Estimates, from a fitted model

For each compound: ML-estimated polycrystalline bulk modulus [GPa]; ML-estimated atomic volume [Å³ per atom]; ML-estimated formation energy [eV atom⁻¹]; ML-estimated Debye temperature Θ_D [K]
Ba3.68Yb0.32As2.6 = 35.6, 35.3, -1.27, 173
Pt0.67Fe0.33 = 241, 14.29, -0.22, 290
V0.37Nb0.63 = 168, 16.65, -0.04, 289
Rb3ScInSbTe6 = 20.3, 36.1, -0.92, 150
Zn7Cd2Se9 = 61, 23.9, -0.82, 247
TmScIn2 = 65, 24.0, -0.56, 224
Hf2.97Zr0.03Si2 = 148, 18.04, -0.85, 350
Be4Ge2H2PbO10 = 88, 10.05, -2.17, 476
MnS1.88Se0.12 = 63, 19.20, -0.72, 340
KRe2O6 = 164, 13.61, -1.79, 358
EuNb2Zn5 = 99, 17.51, -0.28, 304
Y10Bi8O27 = 83, 15.36, -2.64, 322
Ba2.4Sr0.6MoNbO8.5 = 73, 15.10, -2.96, 339
Ta0.96Rh0.04 = 203, 17.91, -0.05, 257
K4SnSe4 = 16.6, 34.0, -1.20, 161
Tl1.87Cd0.13Mn2O7 = 202, 11.17, -1.46, 378
Pt4B5 = 246, 10.55, -0.13, 304
Zn0.74Fe0.18Mg0.08Ga0.2Al1.8O4 = 210, 9.64, -2.96, 729
MgCoTi4O8 = 176, 10.82, -2.98, 622
EuCdFe4As4 = 60, 17.75, -0.42, 255
Li3P0.75As0.25 = 33.2, 14.99, -0.79, 581
Na2CeP2 = 43.3, 24.0, -1.01, 311
Ni0.92Fe0.08CoGe = 182, 11.89, -0.24, 371
Pr3Ni = 35.7, 28.7, -0.21, 156